Within ML-DFT-r2SCAN, hexagonal Zn3Ag (#194) is found to have a highest plasma frequency ω_p in any direction of 8.9 eV.
Within ML-DFT-r2SCAN, orthorhombic Nb8Ag5O24 (#16) is found to have a highest plasma frequency ω_p in any direction of 1.0 eV.
Within ML-DFT-r2SCAN, rhombohedral GaMgPdSr (#160) is found to have a highest plasma frequency ω_p in any direction of 5.5 eV.
tetragonal Sn2Sc2YLa7Te4 (#99) was studied in ML-r2SCAN+rVV10, where its highest plasma frequency ω_p in any direction equals 2.7 eV.
monoclinic InHg2Sb2 (#11) was studied in ML-r2SCAN+rVV10, where its highest plasma frequency ω_p in any direction equals 4.9 eV.
hexagonal GaRhMg (#187) was studied in ML-DFT-r2SCAN, where its highest plasma frequency ω_p in any direction equals 7.3 eV.
tetragonal RuBi2Sn3Co2In (#139) was studied in ML-DFT-r2SCAN, where its highest plasma frequency ω_p in any direction equals 3.5 eV.
rhombohedral Al8ScLu3 (#160) was studied in ML-DFT-r2SCAN, where its highest plasma frequency ω_p in any direction equals 4.1 eV.
Within ML-DFT-r2SCAN, tetragonal AlZn3Au4Sr2 (#115) is found to have a highest plasma frequency ω_p in any direction of 5.2 eV.
Within ML-DFT-r2SCAN, monoclinic Ag2Y6C (#14) is found to have a highest plasma frequency ω_p in any direction of 1.7 eV.
Hf4ThGa (C2/m) was studied in ML-DFT-r2SCAN, where its highest plasma frequency ω_p in any direction equals 3.8 eV.
monoclinic AuCrSe4 (#12) was studied in ML-r2SCAN+rVV10, where its highest plasma frequency ω_p in any direction equals 1.5 eV.
monoclinic InAl2Sc4Si2Ge (#11) was studied in ML-DFT-r2SCAN, where its highest plasma frequency ω_p in any direction equals 3.1 eV.
Within ML-DFT-r2SCAN, orthorhombic ZnPtMg2 (#59) is found to have a highest plasma frequency ω_p in any direction of 7.4 eV.
tetragonal Ga4Rh5Ti (#123) was studied in ML-DFT-r2SCAN, where its highest plasma frequency ω_p in any direction equals 4.1 eV.
Within ML-DFT-r2SCAN, tetragonal Al10NiSr2 (#139) is found to have a highest plasma frequency ω_p in any direction of 4.7 eV.